Neural-network predictions for possibly hypothetical materials (not calculations):

When an O atom occupying an As lattice site (O_As) in Al3 As2 K1 Se2 in P-4m2, No. 115 is calculated with ML-r2SCAN with HSE06 band edges (remark: further charges may be stable), the acceptor level (−1/0) above Ev is 1.8 eV.
We ran ML-DFT-HSE06 on interstitial O in Ag3AlO3 in R-3c (remark: further charges may be stable) and found that its acceptor level (−1/0) above Ev is 1.3 eV.
We ran ML-DFT-HSE06 on a N atom occupying an O lattice site (N_O) in Cu1 O2 Rb1 in I-42d, No. 122 (remark: further charges may be stable) and found that its acceptor level (−1/0) above Ev is 2.4 eV.
We ran ML-r2SCAN+rVV10 with HSE06 band edges on a Pd atom occupying a Se lattice site (Pd_Se) in Se2 Si1 in Ibam, No. 72 (remark: further charges may be stable) and found that its acceptor level (−1/0) above Ev is 1.9 eV.
When a Co atom occupying a Mg lattice site (Co_Mg) in Au2 F8 Mg1 in P2_1/c, No. 14 is calculated with ML-DD-RSH-CAM (remark: further charges may be stable), the acceptor level (−1/0) above Ev is 6.2 eV.
We ran ML-DFT-HSE06 on Mg on Al's site in AlP in F-43m (remark: further charges may be stable) and found that its acceptor level (−1/0) above Ev is 0.2 eV.
We ran ML-DFT-HSE06 on a Sb atom occupying a Te lattice site (Sb_Te) in Cu1 Ga1 Se1 Te1 in Cc, No. 9 (remark: further charges may be stable) and found that its acceptor level (−1/0) above Ev is 0.2 eV.
We ran ML-r2SCAN with HSE06 band edges on a vacancy on the O sublattice (V_O) in O7 Si2 Y2 in Fd-3m, No. 227 (remark: further charges may be stable) and found that its acceptor level (−1/0) above Ev is 5.8 eV.